Predictions of a model fitted to DFT for possibly hypothetical materials

Formula & Symmetry & System & Theory & Remark & Result \\
\hline
HfO2 & P21/c & point defect Mo_Hf & ML-r²SCAN with HSE06 band edges & further charges may be stable & transition level above valence band (0/-1) 3.92 eV \\
LiCoPt2 & P4/mmm & (311) face & ML-DFT (PBEsol) & - & work function 4.39 eV \\
Li3Ca3LaGd2Ge9 & Pmmm & - & ML-DFT (r2SCAN) & - & predicted band gap 0.00 eV \\
NaLi2AgO2 & Ibam & - & ML-DFT (r2SCAN) & - & hole mass 1.40 m_e \\
Ti2Cu3/AlGaN2(10-10) interface & - & - & ML-r²SCAN with HSE06 band edges & this method failed a lab check & electron barrier 1.34 eV \\
Mn8Cr8S21O7 & C2/c & - & ML-r²SCAN+U & without LO-TO splitting & highest zone-center phonon 548 cm⁻¹ \\
Y2PtAuIn4 & Pnma & - & ML-DFT (r2SCAN) & - & plasma frequency 3.01 eV \\
La5Mg4Sb & P4/mmm & - & ML-DFT (r2SCAN) & - & formation energy -0.33 eV per atom \\
Ti2Ge & P-62m & - & ML-DFT (r2SCAN) & - & phonon-limited resistivity at 300 K 37.5 μΩ cm \\
film of vanadium dihydride (111) on silica(101) [P41212] & - & - & ML-r²SCAN+rVV10 with HSE06 band edges & this method failed a lab check & electron barrier 3.09 eV \\
WRh6Pt & C2/m & W vacancy diffusion, path: the easiest & ML-r²SCAN on a learned potential's paths & - & migration barrier 2.95 eV \\
C4H7ClN2Na2O4Ra & Imma & point defect V_Ra & ML-r²SCAN+rVV10 with HSE06 band edges & further charges may be stable & transition level above valence band (+1/0) 0.92 eV \\
Mg4ZnIn3 & P4/mmm & (100) face & ML-DFT (r2SCAN) & - & work function 3.87 eV \\
CaGeWO6 & Pna21 & Ca and Ge on each other's sites, charge: 0 & ML-DFT (r2SCAN) & - & energy to exchange two nearby atoms 3.55 eV \\
Be7Co4Os & Imm2 & - & ML-DFT (r2SCAN) & - & bulk modulus 189 GPa \\
Sr15MgBi8I8 & Pc & neutral point defect V_I, I-rich & ML-r²SCAN+rVV10 & - & formation energy 3.77 eV \\
Sr2GeO4 & Pnma & - & ML-hybrid DFT (HSE06) & - & formation energy -2.60 eV per atom \\
BaTaO2N & P4mm & - & ML-DFT (r2SCAN) & - & electronic permittivity 5.50 \\
aluminum arsenide–Al0.625Ga0.375As0.4375Sb0.5625 heterointerface, pseudomorphic on InP(110) & - & - & ML-HSE06 with spin–orbit coupling & this method failed a lab check & hole barrier from the first layer into the second -0.65 eV \\
bilayer As2S3 & - & - & ML-r²SCAN+rVV10 & this method failed a lab check & work of separation 0.261 J/m² \\
Cs4SrLi4Pb3Se8 & P21 & - & ML-r²SCAN+rVV10 & - & predicted band gap 2.01 eV \\
Pb2Pt3O8 & C2/m & point defect Y_Pt & ML-hybrid DFT (HSE06) & further charges may be stable & transition level above valence band (0/-1) 0.18 eV \\
ZrF4 & P21/c & point defect O_F & ML-r²SCAN with HSE06 band edges & further charges may be stable & transition level above valence band (+1/0) 1.79 eV \\
EuAu3Sn3 & Pmmn & - & ML-DFT (r2SCAN) & - & formation energy -0.44 eV per atom \\
CoP4O12 & P21 & - & ML-r²SCAN+U & - & hole mass 9.7 m_e \\
Cu2TiP & P63/mmc & (11-22) face & ML-DFT (PBEsol) & - & surface energy 1.65 J/m² \\
Ba3Sr2Zn5Br20 & Pc & - & ML-hybrid DFT (HSE06) & - & predicted band gap 4.82 eV \\
In0.75Ga0.25As–GaAs0.875P0.125 heterointerface, pseudomorphic on Al0.6875Ga0.3125As(001) & - & - & ML-HSE06 with spin–orbit coupling & this method failed a lab check & electron barrier from the first layer into the second 0.59 eV \\
CdCu4HgO6 & C2/m & - & ML-DFT (r2SCAN) & - & shear modulus 26.9 GPa \\
CuZn(110) on top of corundum-structured alumina(11−20) & - & - & ML-r²SCAN+rVV10 with HSE06 band edges & - & electron barrier 3.24 eV \\
SrMgPd2Ge2 & P-3m1 & - & ML-DFT (r2SCAN) & - & plasma frequency 5.40 eV \\
HfSc2Cu3Al3 & R3 & - & ML-DFT (r2SCAN) & - & shear modulus 60 GPa \\